Machine-learning estimates, not calculations

monoclinic HfO2, Cd–Mn defect pair (Cd_{Hf}–Mn_{i})
functional: surrogate HSE06
binding energy (positive if they attract) (between neutral defects): 5.61 eV

tetragonal rutile SnO2, Se–Zn defect pair (Se_{O}–Zn_{Sn})
functional: ML-HSE06
binding energy (positive if they attract) (between neutral defects): 2.7 eV

low quartz (SiO2), Ca–I defect pair (Ca_{Si}–I_{O})
functional: ML-predicted HSE06
binding energy (positive if they attract) (Fermi level at the conduction band's bottom): 1.57 eV

CuAu-I ordered In0.5Ga0.5As in P-4m2, Cd–Sn defect pair (Cd_{In}–Sn_{In}), an ordered alloy
functional: ML-estimated HSE06
binding energy (positive if they attract) (Fermi level at mid-gap): 0.26 eV